Neural-network predictions for possibly hypothetical materials (not first-principles results):

When BeLaAsTe (space group R3m) is calculated with ML-r2SCAN+rVV10, the vm is 2.50 km/s.
When Sc2CrCu3Te6 (space group R3m) is calculated with ML-r2SCAN meta-GGA, the vm is 2.19 km/s.